Rough figures, taken from calculations and perturbed at random.

Approximate HSE puts the migration barrier (in all three dimensions) for F migration by the vacancy mechanism in Sc2O3 (Ia-3, bixbyite, on O's site, paired with a vacancy of O, charge +1) (remark: At the highest saddle the closed shell isn't the lowest electronic state) at about 2.67 eV.
The approximate HSE value of the binding energy (positive if they attract) (between neutral defects) for the Ga-Ge pair (GaAl–GeAl) in alpha-alumina is about -0.1 eV.
Entry for the Zr-H pair (Zr_Sc–H_i) in cubic scandium oxide (Ia-3): approximate HSE binding energy (positive if they attract) (Fermi level at the host's own trapped hole's level) = -0.2 eV.
Density functional theory with approximate r²SCAN+rVV10 with HSE06 band edges puts the hole barrier from the lower sheet into the upper for carbon monofluoride/WSi2N4 bilayer (remark: this method failed a lab check: barrier for holes) at about 3.43 eV.
Result for Ni-vacancy-assisted migration of Ni-site Zr in orthorhombic nickel monosilicide (Pnma), approximate r²SCAN level, top of the highest hop in which the guest moves: about 0.8 eV.
